Machine-learning estimates, not calculations

According to ML-estimated r2SCAN+rVV10, palladium(110)/Pd2B(010) has a W_sep of 3.63 J/m².
According to ML-estimated r2SCAN+rVV10, erbium antimonide (100)/titanium disilicide (010) [Cmcm] has a W_sep of 1.86 J/m².
According to ML-estimated r2SCAN+rVV10, ScPt3(111)/titanium silicon carbide (0001) has a W_sep of 5.03 J/m².
According to ML-estimated r2SCAN+rVV10, IrGe4(0001)/molybdenum disilicide (001) has a W_sep of 2.56 J/m².